Estimated by a model fitted to DFT

Compound & Symmetry & Case & Theory & Result \\
\hline
β-silicon nitride & P6₃/m & N–H defect pair (Nᵢ–Hᵢ) & ML-predicted hybrid DFT (HSE06) & E_bind (Fermi energy at the valence band edge, positive if bound) -0.71 eV \\
4H-silicon carbide & - & complex formed by Be in an interstitial position and vanadium on the Si site & ML-predicted hybrid DFT (HSE06) & E_bind ((vanadium_Si–Beᵢ)′ formed from vanadium_Si′ + Beᵢ×, positive if bound) 0.97 eV \\
ordered Hf₀.₅Zr₀.₅O₂ & Pc & W–N defect pair (W_Zr–N_O), alloy with ordered site occupancy & ML-predicted hybrid DFT (HSE06) & E_bind ((N_O–W_Zr)••••••• formed from N_O••••• + W_Zr••, positive if bound) -1.01 eV \\
monoclinic zirconium dioxide & - & W–Ta defect pair (W_Zr–Ta_Zr) & estimated hybrid DFT (HSE06) & E_bind ((Ta_Zr–W_Zr)′′ formed from Ta_Zr× + W_Zr′ + e⁻, positive if bound) 0.15 eV \\
C & Fd-3m & Mg on C's site next to Te on C's site & ML-predicted hybrid DFT (HSE06) & E_bind ((Mg_C–Te_C)′ formed from Mg_C′′ + Te_C•, positive if bound) 3.99 eV \\
diamond-cubic germanium & - & H–Te defect pair (Hᵢ–Te_Ge) & ML-estimated hybrid DFT (HSE06) & E_bind ((Te_Ge–Hᵢ)• formed from Te_Ge•• + Hᵢ′, positive if bound) 1.3 eV \\
tetragonal rutile stannic oxide & - & Ti–N defect pair (Ti_Sn–N_O) & ML-hybrid DFT (HSE06) & E_bind ((N_O–Ti_Sn)••• formed from N_O••• + Ti_Sn×, positive if bound) 1.05 eV \\
rhombohedral LaAlO3 & R-3c & Mo on La's site next to a vacancy of Al & ML-estimated hybrid DFT (HSE06) & E_bind ((Mo_La–Vac_Al)••• formed from Mo_La••• + Vac_Al×, positive if bound) 0.63 eV \\
cubic boron nitride & - & W–Cl defect pair (W_B–Cl_N) & ML-estimated hybrid DFT (HSE06) & E_bind ((Cl_N–W_B)••• formed from Cl_N•• + W_B•, positive if bound) -1.13 eV \\
cubic gallium antimonide & - & Te–Ta defect pair (Te_Sb–Ta_Ga) & ML-estimated hybrid DFT (HSE06) & E_bind (neutral defects, positive if bound) 0.2 eV \\
wurtzite beryllia & - & Ga–Be defect pair (Ga_O–Be_O) & ML-estimated hybrid DFT (HSE06) & E_bind (neutral defects, positive if bound) 4.54 eV \\
monoclinic hafnia & - & Li–W defect pair (Liᵢ–W_Hf) & ML-predicted hybrid DFT (HSE06) & E_bind ((W_Hf–Liᵢ)′′ formed from W_Hf′ + Liᵢ′, positive if bound) 1.1 eV \\